# Values estimated by a neural network (not simulated directly)

| compound | functional | remark | hole barrier from the first layer into the second [eV] |
|---|---|---|---|
| CaSnO₃/SrₓPb₁₋ₓSnO₃ (x = 0.5), strained to BaTiO₃ (001) | an ML model of a dielectric-dependent hybrid + SOC | this method failed a lab check | -1.3 |
| CaSnO3/SrZr0.5Sn0.5O3 on LaScO3(001) | an ML model of a dielectric-dependent hybrid + SOC | this method failed a lab check | 0.0 |